Calculated results with some random noise added

[approximate HSE06] α-aluminum(III) oxide (#167), N_O: transition level ε(+1/+2) measured down from the CBM = 6.45 eV
[approximate HSE06] monoclinic hafnium(IV) oxide, Fᵢ-S_O (remark: S_O–F_i(+5) can rearrange into a lower defect; the host may rearrange around S_O–F_i(+5); S_O–F_i(+5) may not be converged; S_O–F_i(+3) can rearrange into a lower defect; S_O–F_i can rearrange into a lower defect; the host may rearrange around S_O–F_i(+3)): transition level ε(+3/+5) measured down from the CBM = 4.91 eV